formula, symmetry, case, functional, remark, result
rhombohedral CdPtF6, R-3, "(01-12) slab, from the bulk band edges", ML-DFT-HSE06, -, ionization potential 9.86 eV
orthorhombic MnCu6Al5, Pmmm, "single Al ↔ Mn site swap, charge: 0", ML-DFT-r2SCAN, -, formation energy of a close antisite pair 0.06 eV
cubic elemental rhodium (Rh), Fm-3m, Bi as a dilute alloying solute, ML-DFT-r2SCAN, -, impurity solution energy relative to its pure element 0.99 eV
Ba2PtS, Pmn21, (010) surface, ML-DFT-r2SCAN, -, ionization potential 3.30 eV
"ZnSe(100) deposited on cubic SrZrO3(100), lattice match 2", -, -, ML-r2SCAN+rVV10 with HSE06 band edges, -, VBO (ZnSe − SrZrO3) 1.18 eV
triclinic Bi12NiW3O28, P1, -, ML-DFT-r2SCAN, -, E_f -1.61 eV per atom
tetragonal diiron silicide (Fe2Si), I4/mcm, (211) slab, ML-DFT-r2SCAN, -, surface formation energy 2.00 J/m2
monoclinic BaCa5Te6, C2/m, Tb_Ca, ML-DFT-HSE06, further charges may be stable; 4f levels left out, (+1/0) donor level above the valence band 2.27 eV
ScSb3/amorphous SiO2 interface, -, -, ML-DFT-r2SCAN, a learned potential made the glass, work of adhesion Wad for rigid separation 0.42 J/m2
orthorhombic Ca2InAlS5, Cmc21, -, ML-DFT-r2SCAN, -, me* 0.62 m₀
glassy Ga-Zr-O (cation ratio Ga:Zr = 80:20), -, -, ML-r2SCAN+rVV10, a learned potential made the glass, E 119 GPa
monoclinic Ba2LaNb4BiO8, P21/m, -, ML-DFT-r2SCAN, -, compression modulus 123 GPa